Surrogate-model predictions for real and hypothetical materials (not calculations).

We ran ML-r2SCAN+rVV10 on MnS5F in P1 and found that its normalized volume derivative of the magnetic moment, (V/M)(dM/dV) is 0.07.
When Ru2AuGa in P4/mmm is calculated with ML-DFT (r2SCAN), the normalized volume derivative of the magnetic moment, (V/M)(dM/dV) is 3.74.